Surrogate-model predictions for possibly hypothetical materials.

ML-r2SCAN gives V3Ru5CuGe in Cm an intraband plasma frequency of 2.45 eV.
ML-r2SCAN predicts that SrIr2Zn2B in P4/mmm has an intraband plasma frequency of 3.92 eV.